Estimates for ideal, clean interfaces

{"formula": "V3B4 (112) grown on Co2B (110)", "xc": "surrogate r2SCAN+rVV10", "work of separation [J/m²]": 5.37}